Crystal, Symmetry, System, Theory, Remark, Result
V2O9Se2, P2_1/c, "point defect H_{i}, under the most favorable growth conditions for the defect", ML-r²SCAN+rVV10 with HSE06 band edges, further charges may be stable, formation energy (EF = Eg/2) -0.29 eV
ZnCa5O6, C2/m, "point defect F_{O}, under the most favorable growth conditions for the defect", ML-r²SCAN with HSE06 band edges, further charges may be stable, formation energy (EF = Eg/2) 0.01 eV
Bi3SbTe6, P21/m, interstitial Al, "an ML model of the study of a defect (r²SCAN+rVV10, against HSE06's band edges)", further charges may be stable, ΔHf of the defect at EF = E_VBM + Eg/2 in its most favorable growth limit 0.89 eV
RbBaBi, P4/nmm, "Bi on Ba's site, in the growth that favours it most", ML-r²SCAN with HSE06 band edges, further charges may be stable, formation energy (EF = Eg/2) 1.55 eV